Machine-learning estimates for materials that may not exist (not simulated directly):

Zn2Ba3Li2P4 in P-3m1, trigonal; ML-r²SCAN+rVV10; rigidity modulus 36 GPa
Bi4Al3Nb2 in P6_3/mmc, hexagonal, neutral vacant Bi site (Va_Bi), Bi-rich; ML-r2SCAN; formation enthalpy 1.3 eV